Machine-learning estimates.

| Crystal | Symmetry | Method | Lowest energy among non-FM spin configurations, referenced to FM [meV per magnetic atom] |
|---|---|---|---|
| Au₆V₂ON₂S | C2/c | ML-r2SCAN | -12 |
| Ta3Mn2Si3 | P63/mcm | ML-r2SCAN | -20 |